Surrogate-model predictions

Compound & Method & Remark & W_sep [J m-2] \\
\hline
Im-3m Mo(110) on R-3m Sr2NI(0001) & ML-predicted r²SCAN+rVV10 & this method failed a lab check: work of separation & 0.61 \\
orthorhombic Ni3B (001)/hexagonal NbB2 (11-20) junction & ML-predicted r²SCAN+rVV10 & - & 5.56 \\